Estimates, from a fitted model

For each compound: ML-estimated band gap [eV]; ML-estimated bulk modulus B [GPa]; ML-estimated formation energy [eV/atom]; ML-estimated optical dielectric constant
K$_{0.12}$Na$_{0.88}$TaS$_{3}$: 1.43 40.5 -1.2 7.3
SmFeGd$_{2}$O$_{6}$: 2.53 159 -3.3 4.7
La$_{0.48}$Sr$_{0.52}$C$_{2}$: 2.11 56 -0.22 4.4
V$_{3}$Cd$_{5}$BrO$_{12}$: 3.02 96 -1.9 4.2
Co$_{3}$Ir$_{7}$O$_{19}$: 0.81 261 -0.9 11
In$_{0.7}$Ga$_{0.3}$N: 1.39 144 -0.26 6.3
CdSb$_{0.99}$As$_{0.01}$: 0.46 46.5 -0.07 20
ZnRbPO$_{4}$ (Pna2$_{1}$, orthorhombic): 6.21 35.9 -2.5 2.4